| formula | functional | remark | interlayer separation energy [J m⁻²] |
|---|---|---|---|
| 1T-Nb2CS2 bilayer | ML-r²SCAN+rVV10 | this method failed a lab check | 0.39 |
| bilayer AlO(OH) | ML-r²SCAN+rVV10 | this method failed a lab check | 0.93 |
| bilayer IrOTe | ML-r²SCAN+rVV10 | this method failed a lab check | 0.55 |
| bilayer TaNi2Se3 | ML-r²SCAN+rVV10 | this method failed a lab check | 0.34 |
| bilayer FeTeI | ML-r²SCAN+rVV10 | this method failed a lab check | 0.27 |
| bilayer Fe3S4 | ML-r²SCAN+rVV10 | this method failed a lab check | 0.38 |
| bilayer CrTe3 | ML-r²SCAN+rVV10 | this method failed a lab check | 0.42 |
| bilayer CoPtTe4 | ML-r²SCAN+rVV10 | this method failed a lab check | 0.72 |